{"formula": "NbC(100)/Sb2Te3 monolayer", "xc": "ML-r2SCAN+rVV10 with HSE06 band edges", "remark": "this method failed a lab check", "Schottky barrier height for electrons [eV]": -0.37}
{"formula": "tetragonal Ba3Cr2MoO12", "sg": "I41/a", "case": "V_O defect", "xc": "ML-r2SCAN with HSE06 band edges", "remark": "further charges may be stable", "acceptor ionization energy (0/-1) [eV]": 4.00}
{"formula": "rhombohedral Mg2ScN2H(10-17)", "sg": "R3m", "case": "from the bulk band edges", "xc": "ML-r2SCAN meta-GGA", "VBM depth below vacuum [eV]": 4.06}
{"formula": "colusite Cu13Ge3WS16", "case": "V_S^{0} defect, S-rich", "xc": "ML-r2SCAN meta-GGA", "defect formation energy [eV]": 2.13}
{"formula": "amorphous Si68Ba22Y10 oxynitride with 67% N", "xc": "ML-r2SCAN+rVV10", "remark": "a learned potential made the glass", "mass per unit volume [g cm⁻³]": 3.90}
{"formula": "monoclinic Ge2SiO6", "sg": "C2/c", "case": "Au_Si defect, in the growth that favours it most", "xc": "ML-r2SCAN with HSE06 band edges", "remark": "further charges may be stable", "formation energy with the Fermi level at midgap [eV]": 3.96}
{"formula": "rhombohedral Zr6Ga4Rh2S", "sg": "R-3", "xc": "ML-r2SCAN meta-GGA", "heat of formation [eV/atom]": -0.91}
{"formula": "orthorhombic KAg2Cl3", "sg": "Cmcm", "xc": "ML-r2SCAN+rVV10", "bulk modulus B0 [GPa]": 24.9}
{"formula": "In2Fe2GeSe3O3", "sg": "Pm", "xc": "ML-r2SCAN+rVV10", "heat of formation [eV/atom]": -0.95}
{"formula": "F-43m ZnS(110) on Fd-3m Si(100)", "xc": "ML-r2SCAN+rVV10 with HSE06 band edges", "valence band lineup (film measured from the substrate) [eV]": -1.62}
{"formula": "tetragonal SrIn2GaAl", "sg": "I4mm", "xc": "ML-r2SCAN meta-GGA", "modulus of elasticity in shear [GPa]": 25.8}
{"formula": "Fm-3m Pt(100) on P63mc BeO(10-10)", "xc": "ML-r2SCAN+rVV10", "remark": "this method failed a lab check", "interface separation energy [J m⁻²]": 1.12}
{"formula": "In0.125Ga0.875As/Al0.625Ga0.375As0.5Sb0.5 on AlAs0.25Sb0.75(001)", "xc": "ML-HSE06 + spin-orbit coupling", "remark": "this method failed a lab check", "valence band lineup (first layer measured from the second layer) [eV]": 0.12}
{"formula": "tetragonal Be2Fe3CuNi5(103)", "sg": "I4mm", "xc": "ML-r2SCAN meta-GGA", "work function Φ [eV]": 4.53}
{"formula": "a-Si-Ge-Te-Sb (32 at.% Ge, 21 at.% Te and 13 at.% Sb, balance Si)", "xc": "ML-r2SCAN+D3", "remark": "a learned potential made the glass", "energy of formation [eV/atom]": 0.02}
{"formula": "YNi9In2", "sg": "R-3m", "xc": "ML-r2SCAN, quasi-harmonic to first order", "r2SCAN-calculated average linear thermal expansivity at room temperature [×10⁻⁶ K⁻¹]": 12.3}